About these data: all values are estimated by a machine-learned model of the named method and are neither calculated nor measured. Some random noise has been added.

The ML-predicted HSE06 result for the neutral binding energy (referenced to the two isolated neutral defects, positive if pairing is favoured) of a pair of adjacent defects in InGaAs2 comprising substitutional Ge on the Ga site and the Cu_In substitutional defect is 0.4 eV.
The ML-predicted HSE06 data give the pair binding energy for substitutional Be with the O_i defect as its nearest neighbour in silicon (remark: all defects neutral) as about 0.79 eV.
Evaluating the binding energy for Sb substituting for O with the Ag interstitial as its nearest neighbour in rutile TiO2 (remark: all defects neutral) with ML-predicted HSE06 gives 1.7 eV.
If you need the relaxed work of separation for an interface holding N impurities at 1.0e15 cm⁻² between Co(0001) and A-type sesquioxide-type La2O3(0001) (remark: this method failed a lab check: a work of adhesion's change between two substrates), ML-predicted r2SCAN+rVV10 gives 0.57 J/m².
